Estimates, from a fitted model

For each compound: ML-estimated band gap [eV]; ML-estimated average atomic volume [Å³]; ML-estimated Youngs modulus [GPa]; ML-estimated formation enthalpy [eV/atom]; ML-estimated static dielectric constant
Sr1.2Ca0.8CuO3 = 1.5 13.67 170 -2.39 14.2
Ta2CuPS10 = 1.6 22.9 39 -0.64 9.1
Cd2P3O = 1.4 19.71 77 -0.55 14.0
Al0.08Cd0.75In2.02Ag0.2Te4 = 1.0 34.4 36 -0.43 12.7
LaMnP0.03As0.97O = 1.0 19.16 90 -2.11 19.1
Li0.91Sc0.9Zr0.09O2 = 5.9 10.42 190 -3.33 18.7
K2PbI6 = 1.8 43.1 13 -0.98 11.0
VClMn = 1.2 16.46 80 -0.85 10.7
Co0.8Ni0.2SiN2 = 2.2 10.33 260 -0.72 11.7
Sr1.8Ba0.2GdNbO6 = 4.0 14.44 170 -3.37 32.8
MgCs2Sn3S8 = 2.6 29.1 31 -0.97 9.6
AgCuI3O9 = 2.4 14.99 46 -0.42 10.0
CsV(CuS2)2 = 1.5 23.9 39 -0.90 7.8
Na0.53LiTi0.47Te4Cu3 = 0.8 24.6 36 -0.48 11.9
Cd3As1.6P0.4 = 0.12 24.7 56 -0.15 22.2
HgN2H10Br4O = 3.0 14.38 18 -0.60 7.8
Sm2Ge2S7 [Fd-3m] = 2.3 23.0 66 -1.34 13.1
Hg2PdInTe5 = 0.54 30.4 41 -0.29 24.3
Ta0.9Nb0.1CrO4 = 2.8 10.90 280 -2.79 19.0
Cu2Si0.94Ge0.06Se3 = 1.5 20.9 71 -0.36 12.1
Cs2AgYbCl6 = 3.5 29.8 30 -2.16 8.2
PrBSSeO = 2.8 21.7 45 -2.12 10.9
Pb2PdI6 = 1.4 37.8 18 -0.47 12.4
Hf2Li4S3O15 = 6.3 11.59 100 -2.45 9.2
ordered MgSi0.5Ge0.5P2 = 2.1 21.3 90 -0.48 10.8
Cu13Pb3WS16 = 1.1 19.95 55 -0.36 11.4
ZnCu1.6Li0.4SiS4 [Pmn21] = 3.0 18.30 80 -0.82 8.5
LaCrTe2O = 0.38 22.3 74 -1.76 20.1
CdCu3O12Zr4 = 2.1 11.30 210 -2.62 49.1
Y0.6Er0.4PO4 = 8.2 12.02 160 -3.40 8.3
MgVGaO5 = 3.1 11.65 160 -2.55 10.3
CuBi0.6Ag0.4PdSe3 = 0.45 22.0 49 -0.30 21.3